# Estimates from a network trained on simulations for possibly hypothetical materials (not first-principles results)

## trigonal MoNb4O20Sr7 [P3m1, No. 156]
ML-GW (G₀W₀@r2SCAN) results
estimated band gap: 4.51 eV

## cubic S3Se3Sn2Tl4 [Pm-3m, No. 221]
ML-HSE06 hybrid DFT results
estimated band gap: 0.66 eV